Estimated by a model fitted to DFT

Within estimated HSE06 hybrid DFT, the Se–Mn complex (Se(O)–Mn(Hf)) in monoclinic hafnium oxide in #14 (remark: shallow levels aren't counted) is found to have a (+3/+4) thermodynamic transition level above the valence band edge of 1.05 eV. Within ML-estimated HSE06 hybrid DFT, Ti on Ge's site next to interstitial vanadium (V, which isn't a vacancy) in alpha-quartz GeO2 in P3121 (remark: shallow levels aren't counted) is found to have a (+1/+2) thermodynamic transition level above the valence band edge of 3.08 eV. Within ML-predicted HSE06 hybrid DFT, the Na–C complex (Na(Ga)–C(N)) in α-gallium nitride (remark: shallow levels aren't counted) is found to have a (−3/−2) thermodynamic transition level above the valence band edge of 3.15 eV. The Re–Mg complex (Re(Zr)–Mg(Zr)) in monoclinic zirconia in #14 was studied in surrogate HSE06 hybrid DFT (remark: shallow levels aren't counted), where its (+1/+3) thermodynamic transition level above the valence band edge equals 0.77 eV. Within surrogate HSE06 hybrid DFT, In on Si's site next to S on N's site in beta-Si3N4 in P63/m (remark: shallow levels aren't counted) is found to have a (0/+1) thermodynamic transition level above the valence band edge of 0.19 eV. Mg on Si's site next to Se on C's site in 4H-SiC in P63mc was studied in ML-predicted HSE06 hybrid DFT (remark: shallow levels aren't counted), where its (0/+1) thermodynamic transition level above the valence band edge equals 0.36 eV. Within estimated HSE06 hybrid DFT, the Ti–Ga complex (Ti(Hf)–Ga(Zr)) in ordered Hf0.5Zr0.5O2 in #7 (alloy in an ordered configuration) (remark: shallow levels aren't counted) is found to have a (0/+1) thermodynamic transition level above the valence band edge of 0.66 eV. Interstitial vanadium neighboring interstitial Cu in alpha-quartz silica was studied in ML-predicted HSE06 hybrid DFT (remark: shallow levels aren't counted), where its (0/+1) thermodynamic transition level above the valence band edge equals 4.91 eV.